Learned estimates of DFT results (not calculations)

- VP/InAs (110) interface: ML-r²SCAN areal energy density of the interface 1.48 J/m²
- CoAsTe in #14: ML-r²SCAN shear modulus G 83 GPa
- cesium potassium antimonide in #225, Na at the K position (Na(K)), defect formation energy minimized over growth conditions: ML-r2SCAN+rVV10 with HSE06 band edges (remark: further charges may be stable) defect formation energy at mid-gap 0.03 eV
- β-(InₓGa₁₋ₓ)₂O₃ (x = 0.25)/β-Ga₂O₃ interface on β-Ga₂O₃(010): an ML model of a dielectric-dependent hybrid with spin–orbit coupling (remark: this method failed a lab check) valence band offset of β-In₀.₅Ga₁.₅O₃ with respect to β-Ga₂O₃ 0.05 eV
- Zr3Ta3TiN8 in P-3m1: ML-r²SCAN bulk modulus 284 GPa
- melt-quenched amorphous Ge₃₅Te₂₈Se₃₇: ML-r2SCAN with HSE06's shift (remark: a learned potential made the glass; this method failed a lab check) estimated Tauc gap 0.86 eV
- InₓGa₁₋ₓSb (x = 0.0625)/GaAs₁₋ₓSbₓ (x = 0.8125) interface on In₀.₉₃₇₅Ga₀.₀₆₂₅P(001): ML-HSE06 with spin–orbit coupling (remark: this method failed a lab check) valence band offset of In₀.₀₆₂₅Ga₀.₉₃₇₅Sb with respect to GaAs₀.₁₈₇₅Sb₀.₈₁₂₅ 0.19 eV
- AlSb/In₀.₁₈₇₅Al₀.₃₇₅Ga₀.₄₃₇₅Sb interface on GaSb(001): ML-HSE06 with spin–orbit coupling (remark: this method failed a lab check) conduction band offset of In₀.₁₈₇₅Al₀.₃₇₅Ga₀.₄₃₇₅Sb with respect to AlSb -0.13 eV
- SnIrCu in #139, (001) surface plane: ML-r²SCAN surface formation energy 0.88 J/m²
- amorphous Si73Mg15Ta12 oxide: ML-HSE (remark: a learned potential made the glass) estimated electronic band gap taking tail states into account 5.12 eV
- Zn₂FeHf₆ in #189: ML-r²SCAN free-carrier plasma frequency 3.08 eV
- Cmcm CaAg(010) on P21/m TaSe3(10-1): ML-r2SCAN+rVV10 (remark: this method failed a lab check) work of separation 1.48 J/m²